Crystal & Symmetry & System & Theory & Remark & Result \\
\hline
a-Ga30.8Hf7.7O61.5 & - & - & ML-DFT-r2SCAN & a learned potential made the glass & total dielectric constant (electronic + ionic) 13 \\
Mo(110) on MgB2(10−11) (aluminium diboride structure) & - & - & ML-r2SCAN+rVV10 & this method failed a lab check & separation work 3.8 J m-2 \\
amorphous silicon-arsenic-tellurium-selenium (10 at.% Si, 7 at.% As, 57 at.% Te and 26 at.% Se) & - & - & ML-DFT-HSE06 & a learned potential made the glass & predicted electronic band gap ignoring tail states 1.5 eV \\
MgO (magnesium oxide) & P6_3mc & interstitial Mg diffusion, ion charge: 2, path: the easiest & ML-r2SCAN+rVV10 on a learned potential's paths & - & migration energy 1.0 eV \\
NiGaCr4Se8 (nickel gallium chromium selenide) & F-43m & Ni vacancy (VNi) & ML-DFT-HSE06 & further charges may be stable & (0/−) defect level above the top of the valence band 0.4 eV \\
C2/m CoGe(001) on F-43m InSb(110) & - & - & ML-r2SCAN+rVV10 with HSE06 band edges & this method failed a lab check & Schottky barrier Φ_n -0.1 eV \\
Sr6Mg7H26 (strontium magnesium hydride) & Immm & at T = 300 K & ML-DFT-r2SCAN & - & lattice contribution to thermal conductivity in the isotopically pure limit 4 W m-1 K-1 \\
Cd0.3125Mg0.6875S/ZnS0.5Te0.5 on GaAs(001) & - & - & ML-HSE06 + SOC & this method failed a lab check & valence band lineup (Cd0.3125Mg0.6875S measured from ZnS0.5Te0.5) -1.7 eV \\